Approximate values: calculated results with some random noise added.

For the ε(+1/0) − Ev of Li on the Ga site paired with Si on the Ga site in monoclinic gallium oxide, approximate HSE06 yields 1.30 eV.
For a system consisting of N on the P site paired with Sn on the In site in ZB indium phosphide, the approximate r²SCAN ε(+1/0) − Ev is about 0.82 eV.
Note that the approximate HSE06 ε(−2/−4) − Ev for an O self-interstitial paired with an O self-interstitial in β-gallium oxide (C2/m) (remark: O_i–O_i(-4) may not be converged) is 3.5 eV.
For the ε(−1/−2) − Ev for B on the Si site paired with Ti on the Si site in β-silicon nitride (P6_3/m), the approximate PBE0 value is 4.35 eV.
The ε(−2/−3) − Ev obtained with approximate HSE06 for C on Si's site next to Hf on Si's site in β-Si3N4 (P63/m) is about 4.90 eV.
As for a vacant O site paired with the H interstitial in wurtzite zinc oxide (remark: the atom fills the vacancy), the ε(+3/+1) − Ev with approximate PBE0 comes out at about 1.28 eV.
If you need the ε(0/−1) − Ev for F on the O site paired with W on the Hf site in HZO (Pc, compositionally ordered alloy), approximate PBE0 gives about 5.09 eV.
Within approximate HSE06, the ε(−1/−2) − Ev for Ca on the Al site paired with Hf on the Al site in alpha-alumina (R-3c) comes to 7.52 eV.
Approximate r²SCAN predicts the ε(−3/−4) − Ev for a vacant N site paired with the H interstitial in β-silicon nitride (P6_3/m) (remark: v_N–H_i(-4) may not be converged; at or just beyond a band edge in HSE06) to be 5.3 eV.
